# Values estimated by a neural network for real and hypothetical materials (not calculations)

Ga0.3125Al0.6875N/Al0.8125In0.1875N interface grown on GaN(10−10) by ML-HSE06 + SOC (remark: this method failed a lab check) => hole barrier from the first layer into the second -0.08 eV
MgSe0.5625S0.4375/Al0.5In0.5P interface grown on GaAs(001) by ML-HSE06 + SOC (remark: this method failed a lab check) => hole barrier from the first layer into the second -1.30 eV
Ge0.90625Si0.09375/ZnTe0.125Se0.875 interface grown on GaAs(110) by ML-HSE06 + SOC (remark: this method failed a lab check) => hole barrier from the first layer into the second 1.27 eV
Ga0.0625Al0.9375N/In0.3125Al0.25Ga0.4375N interface grown on ZnO(0001) by ML-HSE06 + SOC (remark: this method failed a lab check) => hole barrier from the first layer into the second -0.49 eV
In0.25Ga0.75As0.9375P0.0625/Si0.125Ge0.75Sn0.125 on InSb(110) by ML-HSE06 + SOC (remark: this method failed a lab check) => hole barrier from the first layer into the second -0.36 eV
AlSb0.25As0.75/Al0.375Ga0.625As0.4375P0.5625 interface grown on GaAs(001) by ML-HSE06 + SOC (remark: this method failed a lab check) => hole barrier from the first layer into the second 0.33 eV
In0.1875Al0.625Ga0.1875N/GaN interface grown on InAs(0001) by ML-HSE06 + SOC (remark: this method failed a lab check) => hole barrier from the first layer into the second -0.23 eV
Ga0.625In0.375As/Ge0.46875Si0.53125 interface grown on ZnTe(001) by ML-HSE06 + SOC (remark: this method failed a lab check) => hole barrier from the first layer into the second -0.27 eV
Ga0.4375Al0.5625P/AlP0.5As0.5 interface grown on InP(001) by ML-HSE06 + SOC (remark: this method failed a lab check) => hole barrier from the first layer into the second 0.14 eV
InAs0.9375P0.0625/AlAs0.3125Sb0.6875 on AlAs0.25Sb0.75(001) by ML-HSE06 + SOC (remark: this method failed a lab check) => hole barrier from the first layer into the second -0.07 eV
Ga0.5625In0.4375As/Cd0.6875Mg0.3125S0.875Se0.125 interface grown on InP(001) by ML-HSE06 + SOC (remark: this method failed a lab check) => hole barrier from the first layer into the second 1.52 eV
Hg0.5625Cd0.0625Mg0.375Te/Hg0.0625Mg0.9375Te on CdTe(110) by ML-HSE06 + SOC (remark: this method failed a lab check) => hole barrier from the first layer into the second 0.62 eV
In0.125Al0.875P0.25Sb0.75/In0.625Ga0.375As on In0.875Al0.125As(001) by ML-HSE06 + SOC (remark: this method failed a lab check) => hole barrier from the first layer into the second 0.05 eV
AlAs0.6875P0.3125/AlAs0.3125P0.6875 on GaP(001) by ML-HSE06 + SOC (remark: this method failed a lab check) => hole barrier from the first layer into the second 0.26 eV
AlP0.25As0.75/Ge interface grown on Si0.75Ge0.25(001) by ML-HSE06 + SOC (remark: this method failed a lab check) => hole barrier from the first layer into the second -1.36 eV
In0.3125Ga0.6875As/Al0.9375Ga0.0625Sb on InAs(110) by ML-HSE06 + SOC (remark: this method failed a lab check) => hole barrier from the first layer into the second -0.09 eV
Ga0.1875In0.8125As/In0.125Ga0.875As0.4375Sb0.5625 interface grown on InAs(001) by ML-HSE06 + SOC (remark: this method failed a lab check) => hole barrier from the first layer into the second -0.40 eV
Al0.5625In0.4375As/Ga0.25In0.75As interface grown on InP(001) by ML-HSE06 + SOC (remark: this method failed a lab check) => hole barrier from the first layer into the second -0.35 eV
Hg0.125Cd0.875S0.9375Se0.0625/In0.5Ga0.5As0.125P0.875 interface grown on InP(001) by ML-HSE06 + SOC (remark: this method failed a lab check) => hole barrier from the first layer into the second -0.91 eV
CdS0.0625Se0.625Te0.3125/Al0.4375Ga0.5625As0.4375Sb0.5625 interface grown on InP(001) by ML-HSE06 + SOC (remark: this method failed a lab check) => hole barrier from the first layer into the second -0.59 eV
In0.0625Al0.4375Ga0.5N/Al0.75Ga0.25N on AlN(0001) by ML-HSE06 + SOC (remark: this method failed a lab check) => hole barrier from the first layer into the second 0.48 eV
InAs/Al0.3125In0.6875P interface grown on GaSb(001) by ML-HSE06 + SOC (remark: this method failed a lab check) => hole barrier from the first layer into the second 0.25 eV
ZnSe/ZnTe0.5Se0.5 interface grown on GaAs0.125P0.875(110) by ML-HSE06 + SOC (remark: this method failed a lab check) => hole barrier from the first layer into the second -0.78 eV
In0.125Al0.25Ga0.625As/CdSe0.25S0.75 interface grown on AlAs(001) by ML-HSE06 + SOC (remark: this method failed a lab check) => hole barrier from the first layer into the second 1.03 eV